Surrogate-model predictions

Compound; Functional; Remark; Result
D03 Fe3Al(111)/hexagonal HfB2(0001) interface; ML-estimated r2SCAN+rVV10; -; separation work 4.44 J/m^2
tetragonal PdHg(110)/tetragonal TiAl3(001) interface; ML-estimated r2SCAN+rVV10; -; separation work 2.82 J/m^2
SrVO3(110)–Ta(110) interface; ML-estimated r2SCAN+rVV10; this method has passed no lab check, and failed one on pairs that react; ideal work of separation (W_sep) 2.75 J/m^2
orthorhombic Sr2Sn(001)/α-Li3N(10-10) interface; ML-estimated r2SCAN+rVV10; -; separation work 0.61 J/m^2
cubic RuAl(111)/orthorhombic Ba2ZnBi2(011) interface; ML-estimated r2SCAN+rVV10; this method failed a lab check: work of separation; separation work 2.36 J/m^2
hexagonal Re(10-10)/antifluorite Rh2P(100) interface; ML-estimated r2SCAN+rVV10; -; separation work 5.51 J/m^2
body-centered tetragonal In(101)/rhombohedral MgCN2(11-20) interface; ML-estimated r2SCAN+rVV10; this method failed a lab check: work of separation; separation work 0.41 J/m^2
cubic Cu3Au(110)/cubic Mo3Si(100) interface; ML-estimated r2SCAN+rVV10; -; separation work 3.74 J/m^2
rock-salt NdTe(100)/cubic LaS(100) interface; ML-estimated r2SCAN+rVV10; -; separation work 0.77 J/m^2
Pa-3 PdSb2(100) on Cmcm YGe(010); ML-estimated r2SCAN+rVV10; -; separation work 1.7 J/m^2
SrO(110)–Os(0001) interface; ML-estimated r2SCAN+rVV10; this method failed a lab check: a work of adhesion's change between two substrates; ideal work of separation (W_sep) 1.28 J/m^2
Pnma TiB(210) on Cmc21 Y3GaO6(110); ML-estimated r2SCAN+rVV10; this method failed a lab check: work of separation; separation work 1.44 J/m^2
P4132 Mo3Al2C(100) on Im-3m Li(110); ML-estimated r2SCAN+rVV10; -; separation work 2.42 J/m^2
fcc Al(100)/cubic V3Sn(100) interface; ML-estimated r2SCAN+rVV10; -; separation work 3.02 J/m^2
antifluorite Rh2P(110)/rhombohedral RbIO3(11-20) interface; ML-estimated r2SCAN+rVV10; this method failed a lab check: work of separation; separation work 0.76 J/m^2
hexagonal VP(10-10)/rock-salt NdSb(100) interface; ML-estimated r2SCAN+rVV10; -; separation work 1.45 J/m^2
orthorhombic Pd2B(010)/orthorhombic Co2Si(100) interface; ML-estimated r2SCAN+rVV10; -; separation work 4.18 J/m^2
fluorite-type PtIn2(111)/cubic ZrN(100) interface; ML-estimated r2SCAN+rVV10; -; separation work 1.45 J/m^2
hexagonal LiPd(0001)/spinel ZnAl2S4(111) interface; ML-estimated r2SCAN+rVV10; this method failed a lab check: work of separation; separation work 1.97 J/m^2
perovskite CaSnO3(010)/tetragonal CuAlS2(101) interface; ML-estimated r2SCAN+rVV10; -; separation work 0.96 J/m^2
monoclinic TiO(20-1)/rhombohedral Bi2Te3(0001) interface; ML-estimated r2SCAN+rVV10; this method failed a lab check: work of separation; separation work 1.29 J/m^2
CaWO4(001)–Na(110) interface; ML-estimated r2SCAN+rVV10; this method failed a lab check: a work of adhesion's change between two substrates; ideal work of separation (W_sep) 0.53 J/m^2
orthorhombic AuSn4(010)/cubic CdTe(100) interface; ML-estimated r2SCAN+rVV10; this method failed a lab check: work of separation; separation work 0.47 J/m^2
bcc W(100)/orthorhombic ZnGeN2(100) interface; ML-estimated r2SCAN+rVV10; this method failed a lab check: work of separation; separation work 3.63 J/m^2